Properties predicted by machine learning for known or invented materials (not calculations).

We ran ML-r²SCAN+rVV10 on Ca3Mg6SbAs4P (space group Cc) and found that its hole mass is 0.62 m_e.

When a RuO2/Si (111) Schottky junction, with Se segregated at the interface is calculated with ML-r²SCAN with HSE06 band edges (remark: this method failed a lab check), the electron barrier is 0.31 eV.